Surrogate-model predictions

| crystal | symmetry | case | theory | result |
|---|---|---|---|---|
| monoclinic HfO2 | - | aluminum substituting for hafnium next to an oxygen interstitial | ML-estimated HSE06 | fixed-charge binding energy for Al_Hf(-1) + O_i(-2) → Al_Hf–O_i(-3) 0.03 eV |
| HfZrO4 | Pc | complex of Li at an interstitial site and the Mn-on-Hf substitution at nearest-neighbour separation, an ordered alloy | ML-HSE06 | energy gain upon Mn_Hf(+1) + Li_i(+1) → Mn_Hf–Li_i(+2) 0.16 eV |
| diamond-cubic Ge | - | Te occupying one Ge site immediately neighbouring Ga on the Ge sublattice | ML-HSE06 | binding energy, neutral complex from neutral partners 1.58 eV |
| α-quartz SiO2 | - | Ga_Si-Zn_Si complex | surrogate HSE06 | binding energy for all-neutral constituents 1.29 eV |
| alpha-Al2O3 | R-3c | Se occupying one O site as a nearest neighbour of the Si_Al substitutional defect | ML-HSE06 | binding energy of the -2 complex 1.12 eV |
| wurtzite GaN | - | Mg on Ga's site next to interstitial Ni | ML-estimated HSE06 | binding energy when E_F lies at mid-gap 0.89 eV |
| c-Si | - | Ca on Si's site next to interstitial Fe | ML-HSE06 | reaction energy gain for Ca_Si(0) + Fe_i(+1) → Ca_Si–Fe_i(+1) 1.05 eV |
| β-Ga2O3 | - | complex of substitutional Si on the O sublattice and a Cu atom at an interstitial site | ML-HSE06 | binding energy (attraction positive) for Si_O(+2) + Cu_i(+1) → Si_O–Cu_i(+3) 0.16 eV |
| zinc-blende GaAs | - | Re replacing a Ga atom paired with a Be interstitial | ML-predicted HSE06 | complex binding energy for total charge +2 0.49 eV |
| w-AlN | - | nearest-neighbor pair of potassium at an aluminum site and a Ge_Al substitution | surrogate HSE06 | binding energy for E_F pinned at the valence band's top -0.33 eV |
| zincite (ZnO) | - | B on Zn's site next to a vacancy of O | estimated HSE06 | binding energy (positive if they attract) (between neutral defects) -0.21 eV |
| tetragonal SrTiO3 | - | F on O's site next to Hf on Ti's site | ML-HSE06 | binding energy (positive if they attract) (F_O(+1) + Hf_Ti(0) → F_O–Hf_Ti(+1)) -0.18 eV |
| wurtzite BeO | P63mc | Se_O-Sr_Be complex | ML-predicted HSE06 | Fermi-level-dependent binding energy at mid-gap 0.52 eV |
| rutile TiO2 | - | F in place of one O atom paired with Te at an O site | ML-predicted HSE06 | Fermi-level-dependent binding energy at mid-gap 0.21 eV |
| monoclinic ZrO2 | - | Lu_Zr substitution paired with substitutional tantalum on the zirconium sublattice | estimated HSE06 | fixed-charge binding energy for Lu_Zr(0) + Ta_Zr(+1) → Lu_Zr–Ta_Zr(+1) 0.09 eV |
| β-Si3N4 | - | Hf_Si-C_i pair | ML-estimated HSE06 | binding energy (positive if they attract) (Fermi level at mid-gap) 0.77 eV |